amorphous In50Hf26Si24 oxide was studied in ML-r2SCAN+rVV10 (remark: a learned potential made the glass), where its Young's modulus equals 104 GPa. amorphous In42Al35Si23 oxide was studied in ML-r2SCAN+rVV10 (remark: a learned potential made the glass), where its Young's modulus equals 106 GPa. Within ML-r2SCAN meta-GGA, TiTaSi metallic glass (atomic ratio Ti:Ta:Si = 68:19:13) (remark: a learned potential made the glass; the modulus is about 15% above a fully relaxed glass's) is found to have a Young's modulus of 119 GPa. amorphous W55B45 was studied in ML-r2SCAN meta-GGA (remark: a learned potential made the glass; the modulus is about 15% above a fully relaxed glass's), where its Young's modulus equals 309 GPa. Within ML-r2SCAN+rVV10, a-Si–B–Mg–La–O–N (15.9 at.% Si, 11 at.% B, 7.7 at.% Mg, 6.1 at.% La, 47.4 at.% O and 11.9 at.% N) (remark: a learned potential made the glass) is found to have a Young's modulus of 86 GPa. Within ML-r2SCAN+rVV10, a-Al–Ca–B–O–N (35.3 at.% Al, 3.7 at.% Ca, 2.5 at.% B, 54.3 at.% O and 4.1 at.% N) (remark: a learned potential made the glass) is found to have a Young's modulus of 141 GPa. a-Zn–Ga–O–N (27.1 at.% Zn, 20.5 at.% Ga, 41.4 at.% O and 11 at.% N) was studied in ML-r2SCAN+rVV10 (remark: a learned potential made the glass), where its Young's modulus equals 103 GPa. Within ML-r2SCAN+rVV10, amorphous Cu80Sc20 oxide (remark: a learned potential made the glass) is found to have a Young's modulus of 86 GPa. a-YBSe (atomic ratio Y:B:Se = 91:6:3) was studied in ML-r2SCAN meta-GGA (remark: a learned potential made the glass; the modulus is about 15% above a fully relaxed glass's), where its Young's modulus equals 39.2 GPa. a-Nb–Sc–O (26 at.% Nb, 3.6 at.% Sc and 70.4 at.% O) was studied in ML-r2SCAN+rVV10 (remark: a learned potential made the glass), where its Young's modulus equals 71 GPa. amorphous Ge23Sb26Se35Te16 was studied in ML-r2SCAN+rVV10 (remark: a learned potential made the glass), where its Young's modulus equals 23.6 GPa. amorphous Te52Y39La9 oxide was studied in ML-r2SCAN+rVV10 (remark: a learned potential made the glass), where its Young's modulus equals 59 GPa.